At the ML-r²SCAN+rVV10 level, Cs2BaSe2 in No. 71 shows a c-axis hole effective mass of 1.65 m₀.